Surrogate-model predictions

Q: What does ML-r2SCAN+rVV10 give for PtSi (100) on a Li3N (10-10) substrate (remark: this method failed a lab check: work of separation)?
A: The W_sep is 2.49 J/m^2.

Task: estimate the ML-r2SCAN+rVV10 result for BaZrO3 (100) on a hexagonal CdSe (10-10) substrate.
Answer: W_sep 0.63 J/m^2

Q: What does ML-r2SCAN+rVV10 give for CuZn(110) on PtCoO2(11−20) (delafossite structure) (remark: this method has passed no lab check, and failed one on pairs that react)?
A: The W_sep is 2.35 J/m^2.

Q: What does ML-r2SCAN+rVV10 give for Im-3m Cr(111) on Cmc21 Mg2PN3(100) (remark: this method failed a lab check: work of separation)?
A: The W_sep is 2.25 J/m^2.